Surrogate-model predictions

[surrogate r²SCAN] zinc-blende GaAs (space group F4̄3m), migration of the Hf interstitial, charge state 0: migration barrier = 1.66 eV
[surrogate HSE06] C (space group Fd-3m), O migration by the interstitial mechanism, diamond-cubic, charge 0: migration barrier = 3.48 eV
[ML-predicted r²SCAN] 3C-SiC (space group F4̄3m), diffusion of the Lu_Si-v_Si complex, charge state 0: migration barrier = 5.37 eV
[estimated HSE06] In2O3 (space group Ia-3), C migration by the vacancy mechanism, bixbyite, on O's site, paired with a vacancy of O, charge 0: migration barrier = 1.94 eV